# Machine-learning estimates for possibly hypothetical materials (not simulated directly)

[ML-r²SCAN] rhombohedral Cu2TeS (R3m): density = 5.81 g/cm³